Surrogate-model predictions

[ML-predicted r2SCAN+rVV10] tetragonal MnAl(001) grown on hexagonal LaCu2(0001): work of separation = 2.98 J/m²
[ML-predicted r2SCAN+rVV10] orthorhombic TiSi(110) grown on tetragonal Ni3P(110): work of separation = 2.87 J/m²
[ML-predicted r2SCAN+rVV10] cubic Li2S(110) grown on stannite Ag2ZnSnS4(001): work of separation = 0.6 J/m²
[ML-predicted r2SCAN+rVV10] P6/mmm YCu5(0001) on P-3m1 PtSe2(0001): work of separation = 1.56 J/m²
[ML-predicted r2SCAN+rVV10] Nb(110) in contact with HfSiO4(100) (zircon type) (remark: this method failed a lab check: a work of adhesion's change between two substrates): work of separation = 1.52 J/m²
[ML-predicted r2SCAN+rVV10] hexagonal Ti(0001) grown on orthorhombic BaI2(001) (remark: this method failed a lab check: work of separation): work of separation = 0.98 J/m²
[ML-predicted r2SCAN+rVV10] Fm-3m Rh(100) on R-3m Ba3As2O8(01-12) (remark: this method failed a lab check: work of separation): work of separation = 0.96 J/m²
[ML-predicted r2SCAN+rVV10] hexagonal NbAu2(10-11) grown on rock-salt KF(100) (remark: this method failed a lab check: work of separation): work of separation = 0.63 J/m²